These calculated values have been blurred a little, so none is exact.

The short answer is that the approximate HSE06 shift of the band offsets (In0.5Al0.5P less In0.5Ga0.5P) for H as an interstitial at the interface of In0.5Al0.5P on In0.5Ga0.5P(001) (1.55×10¹⁴ per cm²) is about -0.01 eV.
In this work, the shift of the band offsets (Ge less Si0.25Ge0.75) for the Ge/Si0.25Ge0.75(001) heterojunction with O incorporated interstitially at the interface (0.79×10¹⁴ per cm²) (remark: the alloy is an ordered stand-in) at the approximate r2SCAN level is about 0.00 eV.
Our approximate r2SCAN estimate of the shift of the band offsets (In0.5Ga0.5P less GaAs) for Ga- or In-site Al at the In0.5Ga0.5P-on-GaAs(001) interface (1.56×10¹⁴ per cm²) is -0.01 eV.
The approximate r2SCAN shift of the band offsets (Si0.75Ge0.25 less Si) for the Si0.75Ge0.25/Si(110) heterostructure with an interfacial Ge or Si atom replaced by Pb (0.6×10¹⁴ per cm²) (remark: the alloy is an ordered stand-in) is 0.00 eV.
Estimated shift of the band offsets (Si0.75Ge0.25 less Si) for the Si0.75Ge0.25/Si(001) heterostructure with an interfacial Ge or Si atom replaced by Pb (0.84×10¹⁴ per cm²) (remark: the alloy is an ordered stand-in) (approximate r2SCAN): 0.0 eV.
